These calculated values have been blurred a little, so none is exact

monoclinic HfO2, Sr on Hf's site next to a vacancy of O; approximate HSE06 (remark: the host may rearrange around Sr_Hf–v_O(+2); a lower state of Sr_Hf–v_O(+2) may be missing; the host may rearrange around Sr_Hf(0)); pair binding energy at total charge +2 0.93 eV
Hf0.5Zr0.5O2 in hafnia's polar orthorhombic form, with Hf and Zr in alternate (001) planes, Si_Hf-Ta_Hf complex; approximate HSE06; binding energy (positive if they attract) (Si_Hf(-1) + Ta_Hf(0) → Si_Hf–Ta_Hf(-1)) 0.58 eV